Output of a DFT surrogate for possibly hypothetical materials.

Crystal & Functional & Remark & Material density [g/cc] \\
\hline
amorphous Ta67Al29Ni4 alloy (at.%) & ML-DFT-r2SCAN & a learned potential made the glass & 12.79 \\